## Mg6V11TcO36 (space group Cm)
ML-r2SCAN results
formation energy: -2.6 eV per atom

## MgMnGa₄Se₈ (space group Cmc2₁, orthorhombic)
ML-r2SCAN results
shear modulus: 21 GPa

## C₂₂H₁₂S₂ (space group P1, triclinic)
ML-HSE06 results
estimated band gap: 2.4 eV

## PdAlF₇ (space group P2₁/c, monoclinic)
ML-r2SCAN+rVV10 results
estimated band gap: 1.4 eV

## CsAs (space group Ibca, orthorhombic)
ML-HSE06 results
estimated band gap: 1.1 eV

## P-3m1 NiTe2(0001) on Pnma YF3(101)
ML-r2SCAN+rVV10 with HSE06 band edges results
remark: this method failed a lab check
electron barrier: 4.2 eV

## Li2InGa2Ge2P (space group P3m1)
ML-r2SCAN results
estimated band gap: 0.4 eV

## CaMg₂SbAs (space group P3m1, trigonal), (0001) face
ML-r2SCAN+rVV10 results
surface energy: 0.7 J/m²